formula & symmetry & theory & cohesive energy (E$_{coh}$) [eV per atom] \\
\hline
ZnPd$_{4}$Ni$_{3}$ & P4/mmm, no. 123 & ML-r2SCAN & 4.1 \\